| Compound | Space group | System | Method | Remark | Result |
|---|---|---|---|---|---|
| NbS3 | P21/c | As on S's site | ML-DD-RSH-CAM | further charges may be stable | transition level above valence band (0/-1) 0.97 eV |
| 1L MoTe2 supported on CoSi2(111) | - | - | ML-r2SCAN+rVV10 | - | unrelaxed work of separation 0.42 J/m² |
| Nb3Ga2 on Si(001), with segregated Y | - | - | ML-r2SCAN | - | interface energy 0.58 J/m² |
| trigonal YZnFeSi8Rh3 | P-3m1 | - | ML-r2SCAN | - | bulk modulus 150 GPa |
| (010)-oriented monoclinic Zr4Cu3Ge2O15 surface | P2_1/c | from the bulk band edges | ML-r2SCAN+U | - | ionization energy 6.94 eV |
| cubic NbC(100)/trigonal PtS2(0001) interface, fit 2 | - | - | ML-r2SCAN+rVV10 | this method failed a lab check | work of separation 0.91 J/m² |
| InAl2S4 | P4/nnc | Se on S's site, in the growth that favours it most | ML-r2SCAN with HSE06 band edges | further charges may be stable | formation energy with Fermi level in mid gap 0.14 eV |
| bilayer CrSiP2S6 | - | - | ML-r2SCAN+rVV10 | this method failed a lab check | work of separation 0.249 J/m² |
| BaGa2ZnCl8 | P-1 | - | ML-r2SCAN | without LO-TO splitting | highest zone-center phonon frequency 367 cm-1 |
| Ca2Pb3O8 | C2/m | (100) surface | ML-r2SCAN | - | surface energy 0.70 J/m2 |
| Ga3InP4 | P-43m | In vacancy, in the growth that favours it most | ML-r2SCAN with HSE06 band edges | further charges may be stable | formation energy with Fermi level in mid gap 3.13 eV |
| rhombohedral Np2In3Co4W2 | R3m | - | ML-r2SCAN | - | shear modulus 51 GPa |
| largely disordered LaNb electrode on HfSiO4, interfacial oxygen 4.5 nm⁻² | - | - | ML-r2SCAN | a learned potential made the glass | unrelaxed work of separation 2.64 J/m² |
| P4/mbm Mo3B2(110) on Pnma GdScO3(001), fit 2 | - | - | ML-r2SCAN+rVV10 | this method failed a lab check | work of separation 2.37 J/m² |
| triclinic LaPbGe | P-1 | - | ML-r2SCAN | - | estimated band gap 0.00 eV |
| cubic Fe6GaO8 | Fm-3m | Ga and Fe on each other's sites, charge: 0 | ML-r2SCAN | - | energy to exchange two nearby atoms 0.57 eV |
| triclinic Sr4NiSi3B2O14 | P1 | - | ML-r2SCAN | - | static dielectric constant 8.5 |
| monoclinic Pa2O4(SO4) | P2/c | - | ML-HSE06 | - | formation energy -2.81 eV/atom |
| glassy (TiO2)0.63(CaO)0.29(ZnO)0.08 | - | - | ML-r2SCAN+rVV10 | a learned potential made the glass | density 3.76 g/cm³ |
| orthorhombic Ca3O(CO4) | Cmcm | - | ML-r2SCAN | - | hole mass 2.31 m_e |
| (100)-oriented cubic Bi12SnO20 surface | I23 | - | ML-r2SCAN | - | surface energy 0.57 J/m2 |
| crystalline Tc3Ta electrode on HfO2, interfacial oxygen 4.5 nm⁻² | - | - | ML-r2SCAN | a learned potential made the glass | unrelaxed work of separation 2.82 J/m² |
| orthorhombic Ca2VO4Cl | Pbcm | - | ML-r2SCAN | - | formation energy -3.08 eV/atom |
| film of TiAl(101) on Sn-ended CaSnO3(010) | - | - | ML-r2SCAN+rVV10 with HSE06 band edges | - | electron barrier 0.55 eV |
| Pnma Co2Si(001) on R-3m RbDyS2(0001) | - | - | ML-r2SCAN+rVV10 with HSE06 band edges | this method failed a lab check; 4f levels left out | electron barrier 2.96 eV |
| rhombohedral RaCo(SeO4)2 | R-3 | - | ML-r2SCAN+U and HSE06 | - | static dielectric constant 8.3 |
| cubic TlCl(110) grown on cubic BAs(110) | - | - | ML-r2SCAN+rVV10 with HSE06 band edges | - | valence offset (film less substrate) -1.76 eV |
| (01-15)-oriented rhombohedral K2Mn3(HPO3)4 surface | R-3m | - | ML-r2SCAN+U | - | surface energy 0.47 J/m2 |
| PtTe2 on 3C-SiC(110) | - | - | ML-r2SCAN with HSE06 band edges | this method failed a lab check | electron barrier 0.50 eV |
| monoclinic NaErO2 | C2/c | Mg_{Er} | ML-r2SCAN with HSE06 band edges | further charges may be stable; 4f levels left out | transition level above valence band (0/-1) 1.18 eV |
| monolayer MoTe2 on Ti2CCl2 | - | - | ML-r2SCAN+rVV10 | - | unrelaxed work of separation 0.27 J/m² |
| cubic Cu(100)/cubic YPtSb(110) interface, fit 3 | - | - | ML-r2SCAN+rVV10 | this method failed a lab check | work of separation 2.30 J/m² |